Machine-learning estimates for materials that may not exist (not simulated directly):

Ni(001)/NbO(110) (niobium monoxide structure) | ML-r²SCAN+rVV10 | equilibrium interface separation deq 1.7 angstrom
Pt(001)/LiTaO₃(11−20) (lithium niobate structure) | ML-r²SCAN+rVV10 | equilibrium interface separation deq 1.7 angstrom
Bi(0001)/ZnTiO₃(10−14) (ilmenite structure) | ML-r²SCAN+rVV10 | equilibrium interface separation deq 2.2 angstrom
Ni(111) on Al-ended Ta2AlC(0001) (211 MAX structure) | ML-r²SCAN+rVV10 | equilibrium interface separation deq 2.0 angstrom
K(110)/WB(110) (α-MoB structure) | ML-r²SCAN+rVV10 | equilibrium interface separation deq 2.5 angstrom
Pt(111)/HfC(110) (rock salt structure) | ML-r²SCAN+rVV10 | equilibrium interface separation deq 2.0 angstrom
Rh(001)/LiAlO₂(100) (γ-LiAlO2 structure) | ML-r²SCAN+rVV10 | equilibrium interface separation deq 2.2 angstrom
In(101) on MgF2(101) (rutile structure) | ML-r²SCAN+rVV10 | equilibrium interface separation deq 2.8 angstrom